amorphous Si–Y–O–N (26.5 at.% Si, 9.3 at.% Y, 58.4 at.% O and 5.8 at.% N) by ML-DFT-r2SCAN (remark: a learned potential made the glass) -> formation energy -2.9 eV/atom
Bi<sub>2</sub>Te<sub>3</sub> monolayer on a Rh(100) electrode by ML-r2SCAN+rVV10 with HSE06 band edges (remark: this method failed a lab check) -> n-type SBH -0.5 eV
Ac3LaScCu3 [P63/mmc], neutral Ac vacancy, Ac-rich by ML-DFT-r2SCAN -> E<sub>form</sub> 1.7 eV
Mn<sub>13</sub>Si<sub>2</sub> [P-1], (001) surface by ML-DFT-r2SCAN -> E<sub>ad</sub> of O using r²SCAN -1.7 eV
HfCrSn<sub>2</sub> [Pmma] by ML-DFT-r2SCAN -> rigidity modulus 48 GPa
Bi2Pt2O7 [Pna21] by ML-r2SCAN+U -> conduction-band effective mass 1.2 m_e
Zr3SnO8 [C2] by ML-DFT-PBEsol -> static dielectric constant 25
ZrS<sub>3</sub> monolayer on a Cu(100) electrode by ML-r2SCAN+rVV10 -> W<sub>ad</sub> (unrelaxed) 2.1 J/m^2